Predictions of a model fitted to DFT for real and hypothetical materials (not calculations)

When Sc2Ru2Ga (P4/mbm) is calculated with ML-PBEsol, from the Fermi surface, the mean free-carrier plasma frequency ω_pl is 3.33 eV.